Formula, Symmetry, System, Method, Remark, Result
Eu/GaSb (100) stack, -, -, ML-r2SCAN, -, interfacial energy σ -3.28 J/m2
orthorhombic lanthanum vanadate (LaVO4), "Pbcn, No. 60", O antisite on the vanadium site, ML-HSE06, further charges may be stable, transition level ε(+/0) measured from the VBM 1.95 eV
HgSc15O24, P1, -, ML-HSE06, -, predicted electronic band gap 1.63 eV
Ba7Ni3, P63mc, -, ML-r2SCAN, -, G-modulus 6.3 GPa
Y2Ti4O11, R-3c, "neutral O vacancy, O-rich", ML-r2SCAN, -, E_f 5.27 eV
bilayer NiPS3, -, -, ML-r²SCAN+rVV10, this method failed a lab check, work of separation W_sep 0.276 J/m2
orthorhombic sodium barium phosphide (Na4Ba3P4), "Immm, No. 71", -, ML-r²SCAN+rVV10, -, hole effective mass 0.62 m0
tetragonal hafnium gallium nitride (Hf4Ga2N), "I4_1/amd, No. 141", (001) slab, ML-r2SCAN, -, WF 3.76 eV
orthorhombic calcium magnesium phosphide (Ca2MgP2), "Cmc2_1, No. 36", (310) slab, ML-r2SCAN, -, ionization potential (IP) 3.71 eV
Ga4Se3Br6, C2221, -, ML-HSE06, -, ε∞ 4.09
orthorhombic Pd3Ga2Ti2MgY, "Fdd2, No. 43", -, "ML-r²SCAN, quasi-harmonic to first order", -, mean linear thermal expansion coefficient at 300 K from r2SCAN 11.7 ×10⁻⁶ K⁻¹
rhombohedral lithium magnesium oxide (Li4Mg3O5), "R-3m, No. 166", -, ML-r2SCAN, -, ΔEf -2.49 eV per atom
In16Co20Cu3Ni, P-62m, (30-32) surface, ML-RPBE, -, OH adsorption energy (RPBE) -0.15 eV
FeNi (101)/NiO (100) contact, -, -, ML-r²SCAN+rVV10 with HSE06 band edges, this method failed a lab check, ΦBn 2.50 eV
Ru2Si on β-Ga2O3(-201), -, -, ML-r2SCAN, -, interfacial energy σ 1.40 J/m2
triclinic barium aluminum telluride (Ba2Al2Te5), "P1, No. 1", -, ML-r2SCAN, without LO-TO splitting, top zone-centre optical mode 360 cm-1